ML-r²SCAN predicts that orthorhombic Pt₅In [Cmmm] has a VLT (10 nm film) of 18.0 %.
ML-r²SCAN+rVV10 gives Ac2SnSb [Cmcm] a VLT (10 nm film) of 33.2 %.
ML-r²SCAN gives hexagonal TbLuSi₄ [P6̄m2] a VLT (10 nm film) of 18.9 %.
ML-r²SCAN+rVV10 predicts that tetragonal Ba₃CaO₃₂ [P4/mmm] has a VLT (10 nm film) of 97 %.
ML-r²SCAN gives tetragonal Yb₂ZnGa₄Ge₃ [P4̄m2] a VLT (10 nm film) of 15.9 %.
ML-r²SCAN+rVV10 predicts that CuBi2 [C2/m] has a VLT (10 nm film) of 18.1 %.
ML-r²SCAN+rVV10 gives orthorhombic CaPdSb₂ [Cmcm] a VLT (10 nm film) of 36.7 %.
ML-r²SCAN gives orthorhombic Mg₈Sc₃₂In₁₆Pd₇Pt [Cmmm] a VLT (10 nm film) of 28.6 %.
ML-r²SCAN predicts that N8Sr2Al [C2/m] has a VLT (10 nm film) of 79.8 %.
ML-r²SCAN gives orthorhombic La₆Mg₅Sn [Cmmm] a VLT (10 nm film) of 25.9 %.
ML-r²SCAN gives hexagonal TaSn₅ [P6₃22] a VLT (10 nm film) of 11.7 %.
ML-r²SCAN predicts that orthorhombic Ni₆Co₅As [Immm] has a VLT (10 nm film) of 19.4 %.
ML-r²SCAN gives orthorhombic Sr₂Rh₅Sn₄ [Fmmm] a VLT (10 nm film) of 36.8 %.
ML-r²SCAN gives tetragonal La₂Ni₄CuP₃ [P4̄m2] a VLT (10 nm film) of 31.0 %.
ML-r²SCAN predicts that rhombohedral Hf₂TiN₂ [R3̄m] has a VLT (10 nm film) of 27.2 %.
ML-r²SCAN gives Ba2Pt6SiSe [C2/m] a VLT (10 nm film) of 24.9 %.
ML-r²SCAN predicts that tetragonal Ta₄NbAs₅ [P4/mmm] has a VLT (10 nm film) of 23.5 %.
ML-r²SCAN gives hexagonal Ta₂V₃Ge [P6₃/mmc] a VLT (10 nm film) of 17.2 %.
ML-r²SCAN+rVV10 predicts that monoclinic Sc₄NIBr₄ [C2/m] has a VLT (10 nm film) of 55.5 %.
ML-r²SCAN predicts that cubic TiYAgCu [F4̄3m] has a VLT (10 nm film) of 45.1 %.
ML-r²SCAN+rVV10 gives La3CuBi [I4/mcm] a VLT (10 nm film) of 34.4 %.
ML-r²SCAN predicts that Ba2Pd6GaSn [P-3m1] has a VLT (10 nm film) of 27.5 %.
ML-r²SCAN predicts that LaRhAl4Ge2 [R-3m] has a VLT (10 nm film) of 22.8 %.
ML-r²SCAN predicts that ZnHfRuCu [F-43m] has a VLT (10 nm film) of 28.3 %.
ML-r²SCAN+rVV10 gives tetragonal HgGe₂Bi₂ [P4/mbm] a VLT (10 nm film) of 13.0 %.
ML-r²SCAN gives hexagonal Zr₆NbCa₂ [P6̄2m] a VLT (10 nm film) of 21.6 %.
ML-r²SCAN gives Mg8PdCu2 [Imm2] a VLT (10 nm film) of 21.7 %.
ML-r²SCAN gives orthorhombic Zn₅Au₆Sn [Cmmm] a VLT (10 nm film) of 20.0 %.
ML-r²SCAN gives rhombohedral CuZnSeS [R3m] a VLT (10 nm film) of 92 %.
ML-r²SCAN predicts that tetragonal Fe₃Cu₃Zn₂ [P4/mmm] has a VLT (10 nm film) of 28.3 %.
ML-r²SCAN gives hexagonal Sc₄OAlC₂ [P6̄m2] a VLT (10 nm film) of 39.8 %.
ML-r²SCAN predicts that orthorhombic ZnCoGeIrPt₂W [Pmmm] has a VLT (10 nm film) of 17.0 %.